Estimated by a model fitted to DFT

We ran ML-estimated HSE06 on a single Si atom replacing Zr next to a single Te atom replacing O in baddeleyite (ZrO2) and found that its pair binding energy (Si_Zr(-2) + Te_O(0) → Si_Zr–Te_O(-2)) is 1.43 eV. We ran ML-HSE06 on interstitial Cu next to interstitial O in diamond cubic Si (Fd-3m) (remark: shallow levels aren't counted) and found that its transition level below conduction band (+1/0) is 0.07 eV. We ran ML-estimated HSE06 on the P-on-O substitution and a single H interstitial on neighbouring sites in monoclinic HfO2 and found that its complex binding energy for total charge -2 is 0.13 eV. We ran ML-r2SCAN on mobile interstitial Ti [+2] in SiC (F-43m) (3C) and found that its migration barrier is 2.54 eV. When Cl on P's site next to interstitial Fe in zinc-blende InP is calculated with surrogate HSE06 (remark: shallow levels aren't counted), the transition level above valence band (+2/+1) is 0.99 eV. When Y at a site normally held by Al immediately neighbouring one Br atom in place of a host O atom in corundum (Al2O3) is calculated with ML-HSE06 (remark: shallow levels aren't counted), the +3/+2 thermodynamic level (from VBM) is 0.24 eV. When Nb occupying one B site and N at a site normally held by B on neighbouring sites in h-BN is calculated with surrogate HSE06, the binding energy (positive if they attract) (N_B(-1) + Nb_B(-1) → N_B–Nb_B(-2)) is 2.47 eV. When one Al atom in place of a host Ge atom with a single Be atom replacing Ge as its nearest neighbour in α-Ge is calculated with ML-estimated HSE06, the binding energy of the pair in charge state -2 is -0.45 eV. When the nearest-neighbour pair of the Hf-on-Ga substitution and Ti at a site normally held by Ga in wurtzite GaN is calculated with ML-estimated HSE06 (remark: shallow levels aren't counted), the transition level above valence band (+2/+1) is 2.32 eV. We ran estimated HSE06 on niobium substituting for gallium paired with an extra, interstitial lithium atom in zinc-blende GaAs (F-43m) (remark: shallow levels aren't counted) and found that its transition level for +2/+1 relative to the VBM is 0.32 eV. When one N atom in place of a host C atom directly beside the Cr_i defect in diamond is calculated with ML-predicted HSE06, the complex binding energy, N_C(-1) + Cr_i(0) → N_C–Cr_i(-1) is 3.47 eV. When Mg on In's site next to interstitial Na in bixbyite In2O3 (Ia-3) is calculated with surrogate HSE06, the binding energy when E_F lies at the host's own trapped hole's level is 0.01 eV.